Q: What does an ML model of the study of adsorption in HSE06 (starting from r2SCAN's structures) give for the (001) surface of La2ThS5 (Pnma)?
A: The adsorption energy of H by HSE06 is 0.84 eV.

Task: estimate the ML-BEEF-vdW, on RPBE's structures result for a (212)-oriented FeMn3V4 surface (Pmmm).
Answer: adsorption energy of N by BEEF-vdW -1.96 eV

Q: What does ML-r2SCAN give for the (110) surface of Ca5Y20Nb12Si2Ni18Pt3 (P4/nmm)?
A: The adsorption energy of CH3 by r2SCAN is -0.31 eV.

Q: What does ML-RPBE give for a (111)-oriented CuSc6Mg4As6 surface (Im-3m)?
A: The adsorption energy of H by RPBE is -0.62 eV.

Q: What does ML-r2SCAN give for a (10-14)-oriented NbScC2 surface (R-3m)?
A: The adsorption energy of H by r2SCAN is -0.84 eV.

Q: What does ML-r2SCAN give for the (001) surface of Zn3Fe (Immm)?
A: The adsorption energy of CO by r2SCAN is -0.88 eV.

Q: What does an ML model of the study of adsorption in HSE06+D4 (starting from r2SCAN's structures) give for the (10-10) surface of NdCrGe3 (P63/mmc)?
A: The adsorption energy of S by HSE06+D4 is -1.64 eV.

Task: estimate the ML-RPBE result for a (120)-oriented La7FeSb7Pd4 surface (Pmmm).
Answer: adsorption energy of Cl by RPBE -2.07 eV

Q: What does an ML model of the study of adsorption in HSE06+D4 (starting from r2SCAN's structures) give for a (01-12)-oriented Ru2HfC3 surface (P-3m1)?
A: The adsorption energy of N by HSE06+D4 is -0.76 eV.

Q: What does an ML model of the study of adsorption in HSE06 (starting from r2SCAN's structures) give for the (110) surface of NaPSeS2 (Immm)?
A: The adsorption energy of NH3 by HSE06 is -0.59 eV.

Task: estimate the ML model of the study of adsorption in HSE06+D4 (starting from r2SCAN's structures) result for the (0001) surface of TiPt3 (P63/mmc).
Answer: adsorption energy of O by HSE06+D4 -0.01 eV

Q: What does ML-RPBE give for the (100) surface of In4Sb2S9 (C2/c)?
A: The adsorption energy of O by RPBE is 1.80 eV.

Task: estimate the ML model of the study of adsorption in HSE06 (starting from r2SCAN's structures) result for a (110)-oriented Rh16Se7 surface (I-43m).
Answer: adsorption energy of C by HSE06 1.96 eV

Task: estimate the ML-RPBE result for a (0001)-oriented As3Se2 surface (R-3m).
Answer: adsorption energy of H by RPBE 0.17 eV

Q: What does ML-RPBE give for the (10-10) surface of Ba2Nb3V2C4 (P63/mmc)?
A: The adsorption energy of H by RPBE is -0.80 eV.

Task: estimate the ML-RPBE result for a (010)-oriented ZrSi2-type LuGe2 surface.
Answer: adsorption energy of N by RPBE -0.24 eV

Task: estimate the ML-r2SCAN result for the (010) surface of GdOsB4 (Pbam).
Answer: adsorption energy of O by r2SCAN -2.31 eV

Task: estimate the ML-RPBE result for the (001) surface of Fe2ScAgSb2 (P-4m2).
Answer: adsorption energy of H by RPBE 0.25 eV

Q: What does an ML model of the study of adsorption in HSE06 (starting from r2SCAN+rVV10's structures) give for a (100)-oriented SnAuCu6 surface (Pmm2)?
A: The adsorption energy of S by HSE06 is -1.20 eV.

Task: estimate the ML-RPBE result for the (110) surface of IrAl (Pm-3m).
Answer: adsorption energy of O by RPBE 0.10 eV

Q: What does ML-BEEF-vdW, on RPBE's structures give for a (0001)-oriented InBaSi surface (P6_3/mmc)?
A: The adsorption energy of O by BEEF-vdW is -1.64 eV.

Q: What does an ML model of the study of adsorption in HSE06+D4 (starting from r2SCAN+rVV10's structures) give for the (10-10) surface of Ba3Ir2In3 (P-62m)?
A: The adsorption energy of O by HSE06+D4 is -0.80 eV.

Task: estimate the ML-r2SCAN result for the (11-20) surface of Cd5Se4S (P3m1).
Answer: adsorption energy of F by r2SCAN 0.95 eV

Task: estimate the ML-r2SCAN result for the (100) surface of RhHfTe4 (P2/m).
Answer: adsorption energy of CO by r2SCAN -0.39 eV